Surrogate-model predictions

estimated r2SCAN+rVV10 predicts that hexagonal Cd (10-10) grown on hexagonal FeSn (10-10) has a separation work of 1.5 J m⁻².
estimated r2SCAN+rVV10 gives cubic ScAl3 (100) grown on tetragonal CoPt (100) a separation work of 4.4 J m⁻².
estimated r2SCAN+rVV10 predicts that Fm-3m TaN(100) on Fm-3m CaSe(100) (remark: this method failed a lab check: work of separation) has a separation work of 0.73 J m⁻².
estimated r2SCAN+rVV10 predicts that I4/mcm Zr2Si(101) on Im-3m Na(110) has a separation work of 1.07 J m⁻².
estimated r2SCAN+rVV10 gives cubic NiMnSb (111) grown on tetragonal ZrSiS (001) a separation work of 1.51 J m⁻².
estimated r2SCAN+rVV10 predicts that tetragonal Ni2B (110) grown on body-centered cubic Ta (111) has a separation work of 5.11 J m⁻².
estimated r2SCAN+rVV10 predicts that cubic CoGa (111) grown on cubic AuZn (111) has a separation work of 3.21 J m⁻².
estimated r2SCAN+rVV10 predicts that cubic Fe (100) grown on cubic ZnGa2O4 (110) (remark: this method failed a lab check: work of separation) has a separation work of 1.8 J m⁻².
estimated r2SCAN+rVV10 gives β-ThCl4 (101) grown on tetragonal ZnSnAs2 (110) a separation work of 0.34 J m⁻².
estimated r2SCAN+rVV10 gives Pm-3m RuAl(111) on P42/nmc HfO2(001) (remark: this method failed a lab check: work of separation) a separation work of 1.86 J m⁻².
estimated r2SCAN+rVV10 gives Fm-3m Pt(111) on P21/m PbTi3O7(001) (remark: this method failed a lab check: work of separation) a separation work of 1.28 J m⁻².
estimated r2SCAN+rVV10 gives rhombohedral Pd20Te7 (01-12) grown on cubic PbTiO3 (100) (remark: this method failed a lab check: work of separation) a separation work of 0.92 J m⁻².
estimated r2SCAN+rVV10 gives body-centered cubic Ta (100) grown on rhombohedral CaCN2 (11-20) (remark: this method failed a lab check: work of separation) a separation work of 1.51 J m⁻².
estimated r2SCAN+rVV10 gives orthorhombic NiSi (111) grown on triclinic In4Sn3O12 (01-1) (remark: this method failed a lab check: work of separation) a separation work of 2.24 J m⁻².
estimated r2SCAN+rVV10 predicts that tetragonal NbAs (001) grown on tetragonal Nb5Te4 (110) has a separation work of 2.43 J m⁻².
estimated r2SCAN+rVV10 gives Cu3Au-type VIr3 (111) grown on orthorhombic ZrGe2 (010) a separation work of 3.84 J m⁻².